NbZnGa2 in P4/mmm, neutral Ga vacancy, Ga-rich
functional: ML-r²SCAN
formation energy: 0.2 eV